Estimates from a network trained on simulations for real and hypothetical materials (not first-principles results)

- Y (0001) contact to single-layer BiOCl: ML-r2SCAN+rVV10 with HSE06 band edges (remark: this method failed a lab check) electron barrier 0.3 eV
- V (110) contact to single-layer h-BN: ML-r2SCAN+rVV10 with HSE06 band edges (remark: this method failed a lab check) electron barrier 1.9 eV
- VN (100) contact to single-layer α-In₂Se₃ (tetrahedral In down): ML-r2SCAN+rVV10 with HSE06 band edges (remark: this method failed a lab check) electron barrier 0.0 eV
- Sb (0001) contact to single-layer α-In₂Se₃ (tetrahedral In down): ML-r2SCAN+rVV10 with HSE06 band edges (remark: this method failed a lab check) electron barrier 0.4 eV